Machine-learning estimates, not calculations

* BeO (space group P63mc), P atom at an interstitial site with charge +5, wurtzite: ML-predicted r2SCAN migration barrier 3.63 eV
* WSe2 (space group P63/mmc), +3 state of La(i), bulk 2H: ML-estimated r2SCAN long-range migration barrier 1.59 eV